{"compound": "orthorhombic SnNa₂Cl₄", "space_group": "Fmm2, No. 42", "method": "ML-r²SCAN+rVV10", "conduction-band effective mass [m₀]": 0.61}
{"compound": "rhombohedral ordered CdSe₀.₂₅Te₀.₇₅", "space_group": "R3m, No. 160", "system": "Se self-interstitial (Seᵢ), in the growth limit that most favours this defect", "method": "ML-r²SCAN+rVV10 with HSE06 band edges", "remark": "further charges may be stable", "E_form (EF at midgap) [eV]": 1.52}
{"compound": "amorphous S27Si21Se52", "method": "ML-r²SCAN+D3", "remark": "a learned potential made the glass", "E_form [eV atom⁻¹]": -0.31}
{"compound": "monolayer BiOI on HfN(100)", "method": "ML-r²SCAN+rVV10 with HSE06 band edges", "remark": "this method failed a lab check", "Schottky barrier height for electrons [eV]": -0.86}
{"compound": "monoclinic GeSe₂", "space_group": "P2₁/c, No. 14", "system": "N on the Ge site (N_Ge)", "method": "ML-r²SCAN+rVV10 with HSE06 band edges", "remark": "further charges may be stable", "charge-state transition level (+/0) referenced to the VBM [eV]": 0.84}
{"compound": "MgSc₂S₄ (110) [Fd3̄m] grown on HfO₂ (001) [P4₂/nmc]", "method": "ML-r²SCAN+rVV10", "remark": "this method failed a lab check", "W_sep [J m-2]": 0.93}
{"compound": "RbNaSe3", "space_group": "Cmc21", "method": "ML-r²SCAN+rVV10", "hole effective mass [m₀]": 2.19}
{"compound": "Ti2NiBe", "space_group": "Fm-3m", "system": "(110) surface", "method": "ML-r²SCAN", "electron work function [eV]": 4.09}
{"compound": "orthorhombic CrYSi₂(150) surface", "space_group": "Cmcm, No. 63", "method": "ML-r²SCAN", "electron work function [eV]": 3.93}
{"compound": "hexagonal Ti", "space_group": "P6₃/mmc, No. 194", "system": "dilute solid solution of tungsten", "method": "ML-r²SCAN", "impurity solution energy relative to its pure element [eV]": 0.75}
{"compound": "AgTa0.25Nb0.75O3/Ba0.5Ca0.5SnO3 on KTaO3(001)", "method": "an ML model of a dielectric-dependent hybrid + spin-orbit coupling", "remark": "this method failed a lab check", "conduction band offset (Ba₀.₅Ca₀.₅SnO₃ relative to AgTa₀.₂₅Nb₀.₇₅O₃) [eV]": 0.52}
{"compound": "triclinic Cd₃Sr₃Si₄O₁₄(001) surface", "space_group": "P1, No. 1", "system": "from the bulk band edges", "method": "ML-HSE", "E_vac − E_VBM [eV]": 6.91}